ML estimates for known or invented materials

* film of In(101) (I4/mmm) on Pt(111) (Fm-3m): ML-r2SCAN+rVV10 (remark: this method failed a lab check) work of separation W_sep 3.12 J/m²
* MgAgZn3 (#11): ML-r²SCAN plasma frequency ωp 6.42 eV
* BaGd2MgO5 (#127): ML-HSE06 predicted bandgap energy 4.53 eV
* W5Si3(110) (I4/mcm)/ZnGa2Se4(100) (I-4) Schottky contact: ML-r2SCAN+rVV10 with HSE06 band edges (remark: this method failed a lab check) Schottky barrier height for electrons 1.31 eV
* UReC2 (#62): ML-r²SCAN heat of formation -0.26 eV atom⁻¹
* Bi2TeSe2 (2L): ML-r2SCAN+rVV10 (remark: this method failed a lab check) ideal work of separation 0.291 J/m²
* AlAsP (81.25% P)/AlGaAs (18.75% Al) heterojunction on GaAs(001): ML-HSE06+SOC (remark: this method failed a lab check) VBM of AlAs0.1875P0.8125 relative to Al0.1875Ga0.8125As -0.73 eV
* KAs(001) (P212121)/Sb2Te3(0001) (R-3m) heterointerface: ML-r2SCAN+rVV10 with HSE06 band edges VBM of KAs relative to Sb2Te3 0.49 eV